Values estimated by a neural network for possibly hypothetical materials

[ML-GW (G0W0@r2SCAN)] ZnMg4Se5 (#82): estimated electronic band gap = 4.25 eV
[ML-HSE] MnCr(PO4)2 (P21/m): estimated electronic band gap = 2.83 eV
[ML-HSE] C8H18O4S4 (#15): estimated electronic band gap = 5.42 eV
[ML-HSE06+D3] InAsO3 (#62): estimated electronic band gap = 3.38 eV
[ML-HSE] PdCoF5 (#15): estimated electronic band gap = 2.19 eV
[ML-HSE06+D3] InBiMn2K4I2 (#160): estimated electronic band gap = 1.16 eV
[ML-DD-r2SCANH with spin-orbit coupling] NbLaBaO5 (#19): estimated electronic band gap = 5.78 eV
[ML-HSE] CdAgF5 (#15): estimated electronic band gap = 2.09 eV
[ML-HSE] La5Rh3Se2 (Cmmm): estimated electronic band gap = 0.00 eV
[ML-HSE] Sr2PoSe (#129): estimated electronic band gap = 2.19 eV
[ML-GW (G0W0@HSE06)] InCoO2 (#166): estimated electronic band gap = 0.73 eV
[ML-DD-r2SCANH with spin-orbit coupling] AlSiO3 (#162): estimated electronic band gap = 8.72 eV